According to ML-DFT-r2SCAN, the La-Rh-Sn compound La₃RhSn₅ (space group P-62m) has a reflectance (550 nm) of 52 %.
At the ML-DFT-r2SCAN level, Ni₄CuSb (nickel copper antimonide) (space group Cmmm) shows a colour CIELAB (L*) of 79.
According to ML-r2SCAN shifted to the HSE06 gap + SOC, C₁₄H₁₂CaN₂O₁₀ (space group P-1) has a direct absorption at 589 nm of 0 per μm.
At the ML-DFT-HSE06 level, a C(P) center in BaGe₂P₂ (space group P4₂mc) (remark: further charges may be stable) shows a transition level below conduction band (0/-1) of 1.0 eV.